Q: What does ML-r²SCAN with HSE06's shift give for amorphous Hf77Pb23 oxide (remark: a learned potential made the glass; this method failed a lab check)?
A: The predicted E_g (Tauc) is 3.9 eV.

Q: What does ML-r²SCAN give for Al₂ZnFe₆Co₃Ni₃₆ (C2, no. 5)?
A: The bulk modulus B is 211 GPa.

Task: estimate the ML-r²SCAN+rVV10 with HSE06 band edges result for P-43m Cu3NbSe4(100) on Pbca ZnAs(010).
Answer: valence-band offset (film minus the substrate) -0.8 eV

Q: What does ML-r²SCAN give for Ba₆PtAg₃ (P2₁/c, no. 14)?
A: The predicted band gap is 0.0 eV.

Q: What does ML-r²SCAN with HSE06 band edges give for the GaSb(001)/LaZn₄ interface (remark: this method failed a lab check)?
A: The Schottky barrier Φ_n is 0.2 eV.

Q: What does ML-r²SCAN with HSE06 band edges give for an In monovacancy in InWN₃ (Pna2₁, no. 33) (remark: further charges may be stable)?
A: The (+1/0) charge transition level above the VBM is 1.2 eV.

Q: What does ML-r²SCAN give for NbRuPtZn (I4̄m2, no. 119)?
A: The G is 90 GPa.

Task: estimate the ML-r²SCAN result for La₆Hf₃Sc₁₂ReAg₃ (Amm2, no. 38).
Answer: G 26 GPa

Q: What does ML-r²SCAN+U give for the (011) face of AgCoVO₄ (P1̄, no. 2) (from the bulk band edges)?
A: The E_vac − E_VBM is 6.4 eV.

Task: estimate the ML-r²SCAN result for Ra₃Ir₂H₁₂ (F4̄3m, no. 216).
Answer: conduction-band effective mass 0.9 m_e

Task: estimate the ML-r²SCAN with HSE06 band edges result for Zr3Cu4Si2 on GaN(000-1) (remark: this method failed a lab check).
Answer: Schottky barrier Φ_n 0.8 eV

Q: What does ML-RPBE give for the (010) face of Y₂Fe₂CuNiP₄ (Pmm2, no. 25)?
A: The RPBE-calculated hydrogen adsorption energy ΔE_H* is -0.4 eV.

Q: What does ML-r²SCAN give for Be₂AlCN (P6₃/mmc, no. 194)?
A: The G is 173 GPa.

Task: estimate the ML-r²SCAN result for Si-Ta-O-N glass (cation ratio Si:Ta = 83:17, N/(N+O) = 0.1) (remark: a learned potential made the glass).
Answer: form. energy -2.7 eV atom⁻¹

Task: estimate the ML-r²SCAN result for KCaSb4 (Pnma).
Answer: bulk modulus B 25 GPa

Task: estimate the ML-HSE result for CoYRhS4 (P4122).
Answer: predicted band gap 1.4 eV

Task: estimate the ML-r²SCAN+rVV10 with HSE06 band edges result for Im-3m Fe(110) on P63/mmc InGaO3(0001) (remark: this method failed a lab check).
Answer: Schottky barrier Φ_n 0.0 eV

Task: estimate the ML-r²SCAN+rVV10 result for C₅HBrFN₃S (P2₁/c, no. 14).
Answer: effective mass of a hole (m*_h) 5 m_e

Task: estimate the ML-HSE06 + spin-orbit coupling result for the interface of Ga₀.₉₃₇₅Al₀.₀₆₂₅As with In₀.₂₅Al₀.₂₅Ga₀.₅As₀.₅Sb₀.₅ on In₀.₂₅Al₀.₇₅Sb(001) (remark: this method failed a lab check).
Answer: valence-band offset (first layer minus the second layer) 0.0 eV

Task: estimate the ML-r²SCAN result for the AlGaAs₂(110)/Nb₃In interface.
Answer: interface energy 0.6 J/m^2

Q: What does ML-r²SCAN+rVV10 with HSE06 band edges give for RuGe(100) deposited on Bi₂TeO₅(100)?
A: The valence-band offset (film minus the substrate) is 2.0 eV.

Q: What does ML-r²SCAN+rVV10 give for double-layer MnBi₂Se₄ (remark: this method failed a lab check)?
A: The work of separation is 0.30 J/m^2.

Task: estimate the ML-r²SCAN result for SiS glass (atomic ratio Si:S = 30:70) (remark: a learned potential made the glass).
Answer: ε_s 4.6

Task: estimate the ML-r²SCAN+rVV10 result for In–C–N–H glass (49 at.% In, 13 at.% C, 21 at.% N and 17 at.% H, 2.000 g/cc) (remark: a learned potential made the glass).
Answer: E 71 GPa

Task: estimate the ML-r²SCAN result for BaAlSn₃ (I4mm, no. 107).
Answer: bulk modulus B 46 GPa

Q: What does ML-r²SCAN give for Ir₂ZrAl (I4/mmm, no. 139)?
A: The G is 100 GPa.

Task: estimate the ML-r²SCAN+rVV10 with HSE06 band edges result for the Hf-terminated SrHfO₃(101)/Pt₃Sn(111) interface.
Answer: Schottky barrier Φ_n 3.2 eV

Q: What does ML-HSE give for C₁₆H₁₂Ca₃N₂O₁₆ (P1̄, no. 2)?
A: The predicted band gap is 4.0 eV.

Q: What does ML-r²SCAN with hybrid band edges give for Sc₀.₈Si₀.₂O₀.₆₄N₀.₆₄ on GaN (remark: a learned potential made the glass; this method failed a lab check)?
A: The conduction band discontinuity (insulator relative to the semiconductor) is 1.2 eV.

Q: What does ML-r²SCAN give for YPb₃O (P4/nmm, no. 129)?
A: The G is 15 GPa.

Task: estimate the ML-r²SCAN+rVV10 with HSE06 band edges result for single-layer WSe₂ in contact with HfTe₂ (remark: this method failed a lab check).
Answer: Schottky barrier Φ_n 1.3 eV

Q: What does ML-r²SCAN+rVV10 with HSE06 band edges give for N replacing Ge in Sr₂AlGeP (P2₁/m, no. 11) (remark: further charges may be stable)?
A: The (+1/0) charge transition level above the VBM is 0.4 eV.